ML-r2SCAN predicts that Ru3NiAl2 (P4/mmm, No. 123) has a minimum principal-axis bare plasma energy ħω_p,min of 3.7 eV.
ML-r2SCAN gives Zr2LiV (P4/mmm, No. 123) a minimum principal-axis bare plasma energy ħω_p,min of 2.4 eV.
ML-r2SCAN gives Y5Fe4Ag (P4/mmm) a minimum principal-axis bare plasma energy ħω_p,min of 2.5 eV.
ML-r2SCAN predicts that SrIrZn2Cu (P4/mmm, No. 123) has a minimum principal-axis bare plasma energy ħω_p,min of 4.0 eV.
ML-r2SCAN predicts that Ca4NiPt3 (I4/mmm, No. 139) has a minimum principal-axis bare plasma energy ħω_p,min of 3.0 eV.
ML-r2SCAN+rVV10 predicts that SrBe2SnBi (P4/nmm, No. 129) has a minimum principal-axis bare plasma energy ħω_p,min of 1.3 eV.
ML-r2SCAN predicts that CsZr2FeAs4Pt3 (P-3m1) has a minimum principal-axis bare plasma energy ħω_p,min of 0.6 eV.
ML-r2SCAN gives Ag9Mg2In (P4/mmm, No. 123) a minimum principal-axis bare plasma energy ħω_p,min of 7.7 eV.
ML-r2SCAN predicts that Mn2Fe5Al (F222) has a minimum principal-axis bare plasma energy ħω_p,min of 2.6 eV.
ML-r2SCAN predicts that Eu8Mg7Mn16AlB4 (P6_3mc, No. 186) has a minimum principal-axis bare plasma energy ħω_p,min of 0.9 eV.
ML-r2SCAN gives LuThSi2 (C2/c, No. 15) a minimum principal-axis bare plasma energy ħω_p,min of 2.2 eV.
ML-r2SCAN gives PtNi (Pmma, No. 51) a minimum principal-axis bare plasma energy ħω_p,min of 5.2 eV.
ML-r2SCAN gives Ag2Ca9Al (P4/mmm, No. 123) a minimum principal-axis bare plasma energy ħω_p,min of 2.6 eV.
ML-r2SCAN predicts that NbTaPd6 (P4/mmm, No. 123) has a minimum principal-axis bare plasma energy ħω_p,min of 2.9 eV.
ML-r2SCAN gives Ba3Pt4Ga4 (Immm, No. 71) a minimum principal-axis bare plasma energy ħω_p,min of 2.7 eV.
ML-r2SCAN gives Ca4NpAg8Ge8Pd4 (P4mm, No. 99) a minimum principal-axis bare plasma energy ħω_p,min of 2.7 eV.